Estimates, from a fitted model

Table. ML-estimated heat of formation [eV per atom].
CaPbO3 = -2.0
DyO2 = -3.4
Ba2MgH6 = -0.54
ZrCu2 = -0.17
SrTaO2 = -2.4
Cs2PdBr4 (P4/mmm, #123) = -1.4
Se2O = -0.33
NiV7 = -0.10
Cs4CdBr6 = -1.9
CoCu5 = 0.06
Pt2SGa = -0.56
GdNi2H7 = -0.31
Ca3SiTi3O11 = -3.4
LaAl1.02Ni3.98 = -0.49
Ce2Zn = -0.20
Rh2Ag5 (C2/m, #12) = 0.13
Ca2C2O4 = -2.3
Re3P7 = -0.47
Zr3Se = -0.9
Si3Fe2 (Pbcn, #60) = -0.34
H2Ir2K2O5 = -1.2
NbCl = -0.9
BaSb = -1.1
Na2Sr2H2CO6 = -2.2
K2MnTe3 = -0.80
Gd5Rh4 = -0.70
Cs5Ge3 = -0.26
K2Hg6S7 = -0.51
MgI2O8 = -0.68
Al0.77Fe3.23Bi2O9 (Pbam, #55) = -1.8
RbGd3AsF15 = -3.6
Tb5Mg24 = -0.06